Estimates, from a fitted model

Property summary for Al2Ag2Bi2S2.7Se0.3Cl8: ML-estimated band gap, 2.01 electron volts.
InGaCu0.92Mo0.08S3.5 -> ML-estimated band gap energy: 2.60 eV